Surrogate-model predictions

ML-HSE06 hybrid DFT predicts that the complex formed by a Sr-for-Hf substitution and the Fe interstitial in monoclinic HfO2 (space group P21/c, monoclinic) has a binding energy of the complex for neutral pair from neutral constituents (isolated defects minus complex) of 4.95 eV.
ML-estimated r2SCAN meta-GGA gives I migration by the vacancy mechanism in SiC (space group F-43m) (3C, on C's site, paired with a vacancy of C, charge +1) a migration barrier of 5.43 eV.
ML-predicted HSE06 hybrid DFT predicts that the complex formed by a P-for-O substitution and a Sn-for-Al substitution in corundum (Al2O3) has a binding energy of the complex for (P_{O}-Sn_{Al})^-2 from P_{O}^-1 + Sn_{Al}^-1 (isolated defects minus complex) of 0.4 eV.
surrogate r2SCAN meta-GGA gives Ni migration by the interstitial mechanism in ZrO2 (space group P21/c) (monoclinic, charge +3) a migration barrier of 3.34 eV.